Machine-learning estimates, not calculations

compound	system	method	binding energy for S_C^2+ + vanadium_C^0 ⇌ (S_C–vanadium_C)^2+ (energy cost of separating the pair) [eV]
4H-carborundum	vanadium atom occupying a carbon lattice site next to a sulfur atom occupying a carbon lattice site	ML-HSE06	0.25